Neural-network predictions for known or invented materials

When the FeLiO2(010) surface in Pna21, #33 (from the bulk band edges) is calculated with ML-r2SCAN, the ionization potential is 6.24 eV.
When the hexagonal gadolinium(III) hydride(0001) surface in P-3c1, #165 (from the bulk band edges) is calculated with ML-r2SCAN, the ionization potential is 4.51 eV.
When the RbNaO(101) surface in P4/nmm, #129 (from the bulk band edges) is calculated with ML-r2SCAN, the ionization potential is 2.00 eV.
When the Pb2CrF7(001) surface in P21/c, #14 (from the bulk band edges) is calculated with ML-HSE06, the ionization potential is 7.78 eV.
We ran ML-r2SCAN on the Ca3ZnSi2O8(101) surface in P21/c, #14 (from the bulk band edges) and found that its ionization potential is 5.73 eV.
We ran ML-HSE06 on the CaCu2O3(111) surface in Cmmm, #65 (from the bulk band edges) and found that its ionization potential is 5.62 eV.
We ran ML-HSE06 on a (10-11)-oriented surface of aluminium nitride (AlN) in P31c, #159 (from the bulk band edges) and found that its ionization potential is 6.48 eV.
We ran ML-r2SCAN on the SrLa9Ho2Lu3O22(100) surface in Cmc21, #36 (from the bulk band edges) (remark: 4f levels left out) and found that its ionization potential is 4.14 eV.
When the CrAl2O6(001) surface in C2/m, #12 (from the bulk band edges) is calculated with ML-HSE06, the ionization potential is 9.10 eV.
We ran ML-r2SCAN on the K3Ca2PuO6(20-1) surface in C2/m, #12 (from the bulk band edges) and found that its ionization potential is 2.61 eV.
We ran ML-r2SCAN on the Ba2YSbO6(110) surface in Fm-3m, #225 (from the bulk band edges) and found that its ionization potential is 6.14 eV.
We ran ML-r2SCAN on the Hf2Rh2InSb(100) surface in I-42d, #122 (from the bulk band edges) and found that its ionization potential is 4.36 eV.
When the TbBi2O4Br(001) surface in P4/mmm, #123 (from the bulk band edges) is calculated with ML-r2SCAN (remark: 4f levels left out), the ionization potential is 7.00 eV.
When the K2Pt3S4(001) surface in Fmmm, #69 (from the bulk band edges) is calculated with ML-r2SCAN+rVV10, the ionization potential is 3.73 eV.
We ran ML-HSE06 on the BaSr2As2(10-13) surface in P-3m1, #164 (from the bulk band edges) and found that its ionization potential is 3.43 eV.
When the (211) surface of MgIn2SnP4 in I-42m (from the bulk band edges) is calculated with ML-HSE06, the ionization potential is 5.63 eV.